| Formula | Space group | Case | Functional | Surface formation energy [J m-2] |
|---|---|---|---|---|
| Nb3MoTe2 | P4mm | (001) surface | ML-r²SCAN+rVV10 | 0.25 |
| SrNi2P2 | P4/nmm | (102) surface | ML-r²SCAN | 0.84 |